Estimated by a model fitted to DFT

diamond cubic Si (Fd-3m), Cl on Si's site next to interstitial Ni / ML-predicted hybrid DFT (HSE06) / binding energy Eb (neutral pair from neutral constituents, energy released on pairing): 0.58 eV
rhombohedral yttrium oxyfluoride, Laᵢ diffusion, q=+3 / ML-estimated DFT (r2SCAN) / migration barrier: 2.33 eV
4H-SiC (P63mc), B on C's site next to Mg on Si's site / surrogate hybrid DFT (HSE06) / binding energy Eb (B_C′ + Mg_Si′′ ⇌ (B_C-Mg_Si)′′′, energy released on pairing): -1.76 eV
cubic yttrium oxide (Ia-3, cubic), niobium–scandium complex (Nb_Y–Sc_Y) / ML-predicted hybrid DFT (HSE06) / binding energy Eb (neutral pair from neutral constituents, energy released on pairing): 0.13 eV
wurtzite GaN (P63mc), Ba on Ga's site next to Se on N's site / ML-hybrid DFT (HSE06) (remark: shallow levels aren't counted) / double donor level (2+/1+) above Ev: 0.34 eV
corundum (alumina), lanthanum–rhenium complex (La_Al–Re_Al) / estimated hybrid DFT (HSE06) / binding energy Eb (La_Al× + Re_Al× ⇌ (La_Al-Re_Al)×, energy released on pairing): 0.33 eV
diamond (carbon), ruthenium–tin complex (Ru_C–Sn_C) / estimated hybrid DFT (HSE06) (remark: shallow levels aren't counted) / donor level (1+/0) above Ev: 2.87 eV
zinc-blende gallium arsenide, carbon–copper complex (C_Ga–Cu_Ga) / estimated hybrid DFT (HSE06) (remark: shallow levels aren't counted) / acceptor ionization energy (0/1-): 0.29 eV
m-hafnium oxide, carbon–cobalt complex (C_O–Coᵢ) / estimated hybrid DFT (HSE06) / binding energy Eb (neutral pair from neutral constituents, energy released on pairing): 3.17 eV
BeO (P63mc), Ti migration by the interstitial mechanism, wurtzite, charge 0 / ML-predicted hybrid DFT (HSE06) / migration barrier: 1.54 eV
β-gallium oxide (C2/m, monoclinic), silver–vacancy complex (Ag_Ga–V_Ga) / surrogate hybrid DFT (HSE06) / binding energy Eb (Ag_Ga′′ + V_Ga′′′ ⇌ (Ag_Ga-V_Ga)′′′′′, energy released on pairing): -1.44 eV
cuprite (cuprous oxide), molybdenum–tin complex (Mo_Cu–Sn_Cu) / ML-estimated hybrid DFT (HSE06) / binding energy Eb (Fermi level at the valence band maximum, energy released on pairing): -0.47 eV
rock-salt magnesium oxide, carbon–sodium complex (C_O–Naᵢ) / estimated hybrid DFT (HSE06) (remark: shallow levels aren't counted) / transition level (7+/5+) above Ev: 0.49 eV
2H-molybdenum disulfide, titanium–titanium complex (Ti_Mo–Ti_Mo) / ML-hybrid DFT (HSE06) (remark: shallow levels aren't counted) / double acceptor level (1-/2-) above Ev: 0.51 eV
h-boron nitride (P6₃/mmc, hexagonal), defect pair of a substitutional zinc impurity at the boron site and interstitial vanadium / surrogate hybrid DFT (HSE06) / binding energy Eb (Zn_B′ + vanadiumᵢ•• ⇌ (Zn_B-vanadiumᵢ)•, energy released on pairing): 3.12 eV
2H-tungsten diselenide (P6₃/mmc, hexagonal), silver–iodine complex (Ag_W–I_Se) / estimated hybrid DFT (HSE06) (remark: shallow levels aren't counted) / donor level (1+/0) above Ev: 0.09 eV
bixbyite scandium oxide, vacancy-mediated iron diffusion on the scandium sublattice, q=-3 / estimated hybrid DFT (HSE06) / migration barrier: 2.4 eV
HfZrO4 (Pc), Ta on Hf's site next to Zn on Zr's site, an ordered alloy / estimated hybrid DFT (HSE06) (remark: shallow levels aren't counted) / triple donor level (3+/2+) below Ec: 5.3 eV
SnO (P4/nmm), S migration by the interstitial mechanism, tetragonal, charge -2 / ML-DFT (r2SCAN) / migration barrier: 0.45 eV
β-silicon nitride, zinc–vacancy complex (Zn_Si–V_Si) / ML-predicted hybrid DFT (HSE06) / binding energy Eb (Zn_Si′′ + V_Si′ ⇌ (Zn_Si-V_Si)′′′, energy released on pairing): -0.36 eV
zinc-blende Si₀.₅Ge₀.₅, arsenic–beryllium complex (As_Si–Be_Ge), alloy in an ordered configuration / ML-predicted hybrid DFT (HSE06) / binding energy Eb (neutral pair from neutral constituents, energy released on pairing): 2.06 eV
zinc-blende indium phosphide, Biᵢ diffusion, q=-1 / ML-predicted DFT (r2SCAN) / migration barrier: 0.95 eV
wurtzite zinc oxide, Moᵢ diffusion, q=+4 / ML-estimated hybrid DFT (HSE06) / migration barrier: 1.43 eV
bixbyite indium oxide, Nbᵢ diffusion, q=+4 / estimated hybrid DFT (HSE06) / migration barrier: 1.64 eV